Estimates for ideal, clean interfaces

Li(110) on Na2O(110) (antifluorite structure) was studied in surrogate r²SCAN+rVV10 (remark: this method failed a lab check: a work of adhesion's change between two substrates), where its separation work equals 1.04 J m⁻².
Within surrogate r²SCAN+rVV10, PtCoO₂ (011̄2) [R3̄m] deposited on GaN (0001)A [P6₃mc] (remark: this method failed a lab check: work of separation) is found to have an ideal work of separation (W_sep) of 2.05 J m⁻².